Formula, Symmetry, Theory, Remark, Result
amorphous Hf58Ge23N19 oxide, -, ML-r2SCAN, a learned potential made the glass, static relative permittivity 14.5
Ba₁₃Ca₂, P-1, ML-r2SCAN, -, shear modulus 5.4 GPa